# Predictions of a model fitted to DFT for known or invented materials (not calculations)

According to ML-r²SCAN, Bi24O33(PO4)2 (space group P222) has a static dielectric constant κ of 47. At the ML-r²SCAN level, crystalline NbZrN2 deposited on a-ZrO2 (remark: a learned potential made the glass) shows a W_sep (unrelaxed) of 2.4 J/m^2.